Rough figures, taken from calculations and perturbed at random.

As for a Se dopant on a S site adjacent to a Nb dopant on a Mo site (Se_S–Nb_Mo) in 2H-MoS2, the Eb (neutral defects, positive means attraction) with approximate HSE06 comes out at 0.33 eV.
The upper bound on the 3D migration barrier for migration of the Ge interstitial in BeO (P63mc, #186, wurtzite, q=0), according to approximate r2SCAN, is 0.94 eV.
The band offset VBM(first layer) − VBM(second layer) for GaAs0.1875Sb0.8125/In0.3125Al0.25Ga0.4375As0.4375Sb0.5625 on InAs(001), according to approximate HSE06 with spin–orbit coupling, is about 0.25 eV.
For reference, the approximate HSE06 Eb (neutral defects, positive means attraction) for a C dopant on a N site adjacent to a C dopant on a N site (C_N–C_N) in beta-Si3N4 is 1.98 eV.
For the InGaAs (87.5% In)/InAlP (68.75% In) heterojunction on a (001) InP substrate, approximate HSE06 with spin–orbit coupling gives the band offset VBM(first layer) − VBM(second layer) as 0.55 eV.
Density functional theory with approximate HSE06 puts the (0/−) charge transition level above the VBM for an Y dopant on a Zr site adjacent to a C dopant on an O site (Y_Zr–C_O) in monoclinic ZrO2 at about 3.07 eV.
With approximate r2SCAN, the metastable (0/−) charge transition level above the VBM for N on O's site next to interstitial Li in monoclinic HfO2 (P21/c) is 4.7 eV.
The approximate HSE06 prediction for the Eb (neutral defects, positive means attraction) of I on Te's site next to a vacancy of Cd in zinc-blende CdTe (F-43m) is 1.91 eV.
Approximate r2SCAN predicts the 3D migration barrier for migration of the Br interstitial in ZnSe (F-43m, #216, zinc-blende, q=+1) to be about 1.13 eV.
For reference, the approximate r²SCAN+rVV10 with HSE06 band edges band offset CBM(top layer) − CBM(bottom layer) for a bilayer with HfSSe on top of WSi2N4 is -1.5 eV.
